Estimated by a model fitted to DFT

- alpha-quartz silicon(IV) oxide, defect pair of a Si antisite on the O site and a Br-on-O substitution (Si(O)–Br(O)): estimated HSE06 (remark: shallow levels aren't counted) charge-state transition level (0/-) referenced to the VBM 4.85 eV
- sapphire (aluminum(III) oxide), defect pair of a Sc-on-Al substitution and a N-on-O substitution (Sc(Al)–N(O)): ML-estimated HSE06 (remark: shallow levels aren't counted) charge-state transition level (0/-) under the CBM 5.03 eV
- diamond cubic elemental silicon (Fd-3m), defect pair of a substitutional P impurity and a substitutional Be impurity (P(Si)–Be(Si)): ML-estimated HSE06 binding energy E_b (> 0 is attractive) for n-type limit, E_F = E_c 1.13 eV
- HfO2 (Pca21), Ru migration by the interstitial mechanism, polar orthorhombic, charge +2: ML-predicted r²SCAN migration barrier 3.05 eV
- β-gallium sesquioxide (C2/m), defect pair of a Si-on-Ga substitution and an I-on-O substitution (Si(Ga)–I(O)): ML-estimated HSE06 (remark: shallow levels aren't counted) charge-state transition level (5+/4+) referenced to the VBM 0.08 eV
- titanium(IV) oxide (TiO2) (P42/mnm), diffusion of interstitial Co, rutile, doubly positive: surrogate r²SCAN migration barrier 0.91 eV
- 4H-carborundum, defect pair of H at an interstitial site and Fe at an interstitial site (H(i)–Fe(i)): ML-predicted HSE06 (remark: shallow levels aren't counted) charge-state transition level (0/-) referenced to the VBM 2.97 eV
- bixbyite diindium trioxide (Ia-3), defect pair of a Sn-on-In substitution and a Re-on-In substitution (Sn(In)–Re(In)): ML-HSE06 binding energy E_b (> 0 is attractive) for (Re(In)-Sn(In))^{•••} formed from Re(In)^{••} + Sn(In)^{•} -0.65 eV
- rutile SnO2 (P42/mnm), C on O's site next to Nb on Sn's site: ML-predicted HSE06 (remark: shallow levels aren't counted) charge-state transition level (5+/3+) referenced to the VBM 1.23 eV
- wurtzite gallium mononitride, defect pair of a N vacancy defect and an Ag-on-Ga substitution (Vac(N)–Ag(Ga)): estimated HSE06 binding energy E_b (> 0 is attractive) for (Ag(Ga)-Vac(N))^{•} formed from Ag(Ga)^{×} + Vac(N)^{•} 2.57 eV
- hafnium zirconate (HfZrO4) (Pc), defect pair of a Ge-on-Hf substitution and a B-on-Hf substitution (Ge(Hf)–B(Hf)), an ordered alloy: surrogate HSE06 binding energy E_b (> 0 is attractive) for (B(Hf)-Ge(Hf))′′′ formed from B(Hf)′ + Ge(Hf)′′ 0.46 eV
- monoclinic ZrO2 (P21/c), Ga on Zr's site next to a vacancy of Zr: surrogate HSE06 binding energy E_b (> 0 is attractive) for (Ga(Zr)-Vac(Zr))′′′′′ formed from Ga(Zr)′ + Vac(Zr)′′′′ -0.16 eV